Machine-learning estimates, not calculations

P6/mmm BaAg5(10-10) on R3c LiNbO3(11-20)
functional: estimated r2SCAN+rVV10
remark: this method failed a lab check: work of separation
W_sep: 1.08 J/m^2

trigonal Ge2Sb2Te5(0001) with a trigonal SrMg2As2(0001) overlayer
functional: estimated r2SCAN+rVV10
W_sep: 0.55 J/m^2